The following values are all machine-learning estimates of the named functional's results, rather than calculations or measurements. Some random noise has been added.

As for substitutional Cu neighboring substitutional Y (Cu_Ge–Y_Ge) in Ge (germanium), the Eb for neutral pair from neutral constituents (positive if bound) with ML-HSE06 comes out at 1.7 eV.
ML-HSE06 | a complex of barium replacing germanium and vanadium replacing silicon in zinc-blende SiGe (ordered alloy phase) | binding energy (positive if they attract) (between neutral defects) | 3.2 eV
Based on ML-HSE06, the binding energy (positive if they attract) (between neutral defects) for a pair made of Ga on a lattice site and Ti on a lattice site in diamond cubic elemental silicon is estimated at about 0.4 eV.
If ML-HSE06 is used for a vacancy with three Be and one P on neighbouring lattice sites in diamond cubic elemental silicon, the resulting overall cluster binding energy (all species neutral, positive when more stable than the fully separated parts) is 6.1 eV.
For the neutral-interstitial binding energy of an interstitial Ru atom held at a single Zn4V defect in diamond-cubic germanium (Fd-3m, cubic), ML-HSE06 yields 2.04 eV.
The ML-HSE06 number for the association energy (neutral pair from neutral constituents, energy released on pairing) of a defect pair of an interstitial manganese atom and substitutional carbon (Mn_i–C_Si) in diamond cubic Si is 0.63 eV.
The entry for the Cl–Cl complex (Cl_i–Cl_Si) in Si records the ML-HSE06 complex binding energy (positive if bound) for neutral pair from neutral constituents as 2.91 eV.
When the Br_Ge–N_i complex in zinc-blende Si0.5Ge0.5 (alloy with ordered site occupancy) is treated with ML-HSE06, the binding energy E_b for neutral defects (> 0 is attractive) is about 2.5 eV.
The ML-HSE06 data give the binding energy E_b (positive if bound) for neutral pair from neutral constituents for a pair made of interstitial C and a substitutional Au atom (Cᵢ–Au_Ge) in diamond-cubic Ge (Fd3̄m, No. 227) as 1.31 eV.
The binding energy (positive if they attract) (between neutral defects) that ML-HSE06 assigns to the complex formed by a substitutional titanium dopant and a substitutional lanthanum dopant (TiGe–LaGe) in diamond-cubic Ge (#227) is 1.9 eV.
Here the binding energy Eb for neutral defects (energy released on pairing) for W_Si-Hfᵢ in zincblende Si₀.₅Ge₀.₅ (ordered alloy phase) is given by ML-HSE06 as 2.1 eV.
What does ML-HSE06 give for the sequential binding energy (energy with which the preformed neutral cluster holds one further neutral interstitial) of the Co_i defect trapped by a vacancy decorated with four B on adjacent substitutional sites in diamond-cubic Ge (Fd-3m)? 2.25 eV.
Here the association energy for neutral pair from neutral constituents (> 0 is attractive) for a Fe atom occupying a Si lattice site paired with a Nb atom occupying a Si lattice site in zincblende Si0.5Ge0.5 (F-43m, #216, an ordered alloy) is given by ML-HSE06 as 1.01 eV.
The predicted total binding energy (fully separated minus clustered, neutral charge states throughout) for a single Sn3ZnV defect in diamond-cubic germanium (Fd-3m, #227), using ML-HSE06, is 3.4 eV.
We report the ML-HSE06 E_bind (energy cost of separating the pair) for neutral defects for the complex formed by a substitutional Ti atom and a substitutional Li atom in diamond cubic Si as about 2.95 eV.
In ML-HSE06, the pairing energy for neutral defects (energy cost of separating the pair) associated with a Ti interstitial defect next to a vanadium interstitial defect in diamond-cubic germanium is 1.5 eV.
For a system consisting of an As–Nb defect pair (As_Si–Nb_i) in Si, the ML-HSE06 association energy for neutral defects (> 0 is attractive) is 0.9 eV.
